Surrogate-model predictions

formula, theory, remark, work of separation [J m-2]
Hf2Te (001)/RbSmO2 (10-14) junction, ML-r2SCAN+rVV10, this method failed a lab check: work of separation, 1.1
Fm-3m ThN(100) on Imm2 Cu2SnTe3(121), ML-r2SCAN+rVV10, -, 1.6
niobium phosphide (101)/hafnium disulfide (0001) junction, ML-r2SCAN+rVV10, this method failed a lab check: work of separation, 0.5
diiron boride (101)/lanthanum fluoride selenide (10-10) junction, ML-r2SCAN+rVV10, this method failed a lab check: work of separation, 0.8
rock salt-type lithium chloride (110) with a titanium (0001) overlayer, ML-r2SCAN+rVV10, this method failed a lab check: a work of adhesion's change between two substrates, 1
HfW2 (100)/copper vanadium selenide (100) junction, ML-r2SCAN+rVV10, this method failed a lab check: work of separation, 2.4
zinc pyrovanadate (111)/zirconium disulfide (0001) junction, ML-r2SCAN+rVV10, -, 0.2
rhenium (0001)/Ba2Bi2O5 (100) junction, ML-r2SCAN+rVV10, this method failed a lab check: work of separation, 1.7